Values estimated by a neural network for real and hypothetical materials (not simulated directly)

Within ML-r2SCAN meta-GGA, ZnV7Mn2N3 (space group No. 123) is found to have a maximum integrated spin magnetization within an atomic sphere of 3.12 μB.
Within ML-r2SCAN meta-GGA, Al3RuY10 (space group No. 194) is found to have a maximum integrated spin magnetization within an atomic sphere of 0.13 μB.
Within ML-r2SCAN meta-GGA, Ba3Ca2Mn5N10 (space group F222) is found to have a maximum integrated spin magnetization within an atomic sphere of 2.15 μB.
Within ML-r2SCAN meta-GGA, Cu2Ge2Pd (space group I4mm) is found to have a maximum integrated spin magnetization within an atomic sphere of 0.32 μB.